Estimated by a model fitted to DFT

Compound; Symmetry; Case; Theory; E_bind (Cd_Hf′′ + v_Zr× -> (Cd_Hf–v_Zr)′′, > 0 is attractive) [eV]
ordered Hf₀.₅Zr₀.₅O₂; #7; pair made of hafnium-site cadmium and a missing zirconium atom, long-range-ordered alloy; estimated DFT-HSE06; 0.67